Machine-learning estimates, not calculations

surrogate r²SCAN+rVV10 predicts that cubic TbMg(100) on rhombohedral KSmS2(10-14) (remark: this method failed a lab check: work of separation) has a work of separation of 1.38 J m-2. surrogate r²SCAN+rVV10 gives cubic HfW2(111) on orthorhombic Zr3AlN(010) a work of separation of 4.74 J m-2. surrogate r²SCAN+rVV10 gives hexagonal Mo2GaC(0001) on cubic ScPt3(111) a work of separation of 4.71 J m-2. surrogate r²SCAN+rVV10 gives cubic TbMg(110) on monoclinic Lu2WO6(101) (remark: this method failed a lab check: work of separation) a work of separation of 2.38 J m-2. surrogate r²SCAN+rVV10 predicts that Pbam Y4C5(110) on Pnma IrGe(001) has a work of separation of 2.17 J m-2. surrogate r²SCAN+rVV10 predicts that the C49-structured TiSi2(010)–RuAl(110) interface (remark: this method has passed no lab check, and failed one on pairs that react) has a work of separation of 4.09 J m-2. surrogate r²SCAN+rVV10 predicts that the Ti-terminated CaTiO3(010)–CuPd(110) interface (remark: this method failed a lab check: a work of adhesion's change between two substrates) has a work of separation of 1.27 J m-2. surrogate r²SCAN+rVV10 predicts that rhombohedral LiPb(10-11) on orthorhombic Ag3Sn(001) has a work of separation of 1.21 J m-2. surrogate r²SCAN+rVV10 gives Fm-3m Cu(110) on P-31m CaSb2O6(11-20) (remark: this method failed a lab check: work of separation) a work of separation of 1.66 J m-2. surrogate r²SCAN+rVV10 gives P63/mmc WB2(0001) on P4/mmm K2PdCl4(100) (remark: this method failed a lab check: work of separation) a work of separation of 0.26 J m-2. surrogate r²SCAN+rVV10 gives I4/mmm NbPd3(112) on Im-3m Fe(100) a work of separation of 3.96 J m-2. surrogate r²SCAN+rVV10 predicts that hexagonal Ti3SiC2(0001) on orthorhombic Ag3Sn(100) has a work of separation of 3.59 J m-2. surrogate r²SCAN+rVV10 gives monoclinic HfSe3(001) on cubic ZnTe(110) a work of separation of 0.21 J m-2. surrogate r²SCAN+rVV10 predicts that cubic Ti3InN(111) on trigonal CaI2(0001) (remark: this method failed a lab check: work of separation) has a work of separation of 0.29 J m-2. surrogate r²SCAN+rVV10 gives orthorhombic Ni2Si(100) on hexagonal Pt2Ge(10-10) a work of separation of 4.05 J m-2. surrogate r²SCAN+rVV10 gives cubic SrPd2(110) on orthorhombic Ca3AsN(100) (remark: this method failed a lab check: work of separation) a work of separation of 1.64 J m-2. surrogate r²SCAN+rVV10 predicts that Pm-3m TbMg(110) on Cmcm NbB(111) has a work of separation of 3.01 J m-2. surrogate r²SCAN+rVV10 predicts that P-31c Ti3O(10-11) on Fm-3m HfN(100) has a work of separation of 2.65 J m-2. surrogate r²SCAN+rVV10 gives P21/m MoTe2(001) on Pnma PtSi(100) a work of separation of 0.78 J m-2. surrogate r²SCAN+rVV10 predicts that orthorhombic Co2Si(100) on orthorhombic HfSi(210) has a work of separation of 4.24 J m-2. surrogate r²SCAN+rVV10 predicts that hexagonal LaCu2(10-10) on cubic KMgH3(110) (remark: this method failed a lab check: work of separation) has a work of separation of 1.1 J m-2. surrogate r²SCAN+rVV10 gives cubic LaMg(100) on cubic ZrMo2(100) a work of separation of 2.87 J m-2. surrogate r²SCAN+rVV10 gives Ni(001) on MoSi2(001) (molybdenum disilicide structure) (remark: this method has passed no lab check, and failed one on pairs that react) a work of separation of 4.94 J m-2. surrogate r²SCAN+rVV10 gives rhombohedral LaCuO3(01-12) on cubic Ta(110) a work of separation of 7.75 J m-2.